Estimates, from a fitted model

Table. ML-estimated band gap [electronvolts].
Na3Ta3(BO6)2 = 4.3
CaTi3Eu2O10 = 2.7
Nd6PtO10 = 2.6
Zn2.94Co0.06N2 = 1.4
CuGa2I8 = 2.6
Se5S = 2.0
hexagonal Sc2BP2.4V0.6O12 (#176) = 3.9
BiIn2S4 = 1.5
KAuBi2S5 = 1.3
Mg2SeS = 4.7
Fe1.6Sm0.4SnS5 = 0.76
NaInS1.08Se0.92 = 2.6
Cs1.85Rb0.15SnI5Br = 1.4
Mg2GeS4 = 3.2
Ba2AgGe3 = 0.33
RbNa4Nd3Si3S13 = 3.4
Ag2Mo3S4 = 0.9
In1.99Ag0.01Se2.99 = 1.7
Ni0.41Zn0.59O = 3.3
Cs0.25Rb0.75Br = 6.8
NaLaZnO3 = 3.9
TlHgSb3S6 = 1.7
La1.96Zn0.891Pd0.099Ge0.28Sn0.74Se4 = 1.6
Se3Y2 = 2.2
BaNbO2N0.95Cl0.05 = 1.9
Cu0.9Ag0.9Se = 0.66
CsTbFe2Se4 = 0.77
triclinic CuSb(InS3)2 (#2) = 1.4
monoclinic Zn2Si4O9F2 (#12) = 6.8
Ca4YLu6AgS15 = 2.7
Tl2YP2S7 = 2.6
Sn0.8Ga0.2Fe2Te4 = 0.26